A fitted model's guesses

Sb$_\text{Te}$ in ZnCu$_{2}$SiTe$_{2}$S$_{2}$ (space group C2) was studied in ML-r2SCAN with HSE06 band edges (remark: further charges may be stable), where its (−/0) charge transition level above the VBM equals 0.5 eV. Within ML-r2SCAN with HSE06 band edges, Ni on Mg's site in Mg2NF (space group I41/amd) (remark: further charges may be stable) is found to have a (−/0) charge transition level above the VBM of 2.9 eV. Within ML-r2SCAN+rVV10 with HSE06 band edges, Ga$_\text{Si}$ in SiS$_{2}$ (space group P$\bar{3}$m1) (remark: further charges may be stable) is found to have a (−/0) charge transition level above the VBM of 0.6 eV. Within ML-HSE, Ca$_\text{Al}$ in Al$_{2}$SiO$_{5}$ (space group Pnma) (remark: further charges may be stable) is found to have a (−/0) charge transition level above the VBM of 1.2 eV. Fe on In's site in InAlTe3 (space group Cc) was studied in ML-HSE (remark: further charges may be stable), where its (−/0) charge transition level above the VBM equals 0.3 eV. V$_\text{P}$ in Ge$_{2}$P$_{2}$Te$_{5}$ (space group P$\bar{3}$m1) was studied in ML-r2SCAN+rVV10 with HSE06 band edges (remark: further charges may be stable), where its (−/0) charge transition level above the VBM equals 0.0 eV. K$_\text{Mg}$ in MgCu$_{2}$SiSe$_{2}$S$_{2}$ (space group Fmm2) was studied in ML-HSE (remark: further charges may be stable), where its (−/0) charge transition level above the VBM equals 0.1 eV. Sn$_\text{In}$ in In$_{8}$AsP$_{7}$S$_{4}$O$_{28}$ (space group Pm) was studied in ML-r2SCAN with HSE06 band edges (remark: further charges may be stable), where its (−/0) charge transition level above the VBM equals 2.2 eV. Within ML-HSE, N$_\text{S}$ in bismuth copper platinum sulfide (BiCuPtS$_{3}$) (space group P2$_{1}$2$_{1}$2$_{1}$) (remark: further charges may be stable) is found to have a (−/0) charge transition level above the VBM of 0.0 eV. Within ML-r2SCAN with HSE06 band edges, K on Ba's site in Ba3HfF10 (space group Cmcm) (remark: further charges may be stable) is found to have a (−/0) charge transition level above the VBM of 2.4 eV. Within ML-r2SCAN+rVV10 with HSE06 band edges, Sc vacancy in Ba6Sc3Cu3TeSe11 (space group Cmcm) (remark: further charges may be stable) is found to have a (−/0) charge transition level above the VBM of 0.2 eV. Within ML-r2SCAN+rVV10 with HSE06 band edges, V$_\text{Cd}$ in CdNa$_{2}$GeTe$_{3}$S (space group Cm) (remark: further charges may be stable) is found to have a (−/0) charge transition level above the VBM of 0.4 eV. V$_\text{P}$ in CdMgSi$_{2}$P$_{4}$ (space group I$\bar{4}$) was studied in ML-r2SCAN with HSE06 band edges (remark: further charges may be stable), where its (−/0) charge transition level above the VBM equals 1.3 eV. Be$_\text{B}$ in SrSiB$_{2}$O$_{6}$ (space group P2$_{1}$2$_{1}$2$_{1}$) was studied in ML-HSE (remark: further charges may be stable), where its (−/0) charge transition level above the VBM equals 1.3 eV. A vanadium-for-Bi substitution in BiAsO$_{4}$ (space group P2$_{1}$/c) was studied in ML-HSE (remark: further charges may be stable), where its (−/0) charge transition level above the VBM equals 3.1 eV. Within ML-r2SCAN with HSE06 band edges, Sc on Y's site in SrYScO4 (space group Pnma) (remark: further charges may be stable) is found to have a (−/0) charge transition level above the VBM of 5.2 eV.